Estimates, from a fitted model

compound | ML-estimated band gap [eV]
As2Cl3La5O9, 4.29
Zn0.8Be0.2AlSbTe, 1.92
Mg0.24Mn0.76GeN2, 2.76
H8Ge2WO3N2 (No. 5), 3.61
Cs9BiP4O16, 4.29
B1.44In0.56O3, 5.12
Cu6Sn7S20, 1.11
NaScS1.99O0.01, 3.17
Cs2TeI2Cl4, 2.05
Cu3.2Zn0.8HP3O12, 2.92
LiZn2B3O7, 4.47
Rb1.96K0.04Te, 2.83
CuI2, 1.48
Rb2MnH9, 3.54
CrCdAgO3, 2.02
Cu2Sn0.49ZnSi0.51S4, 2.03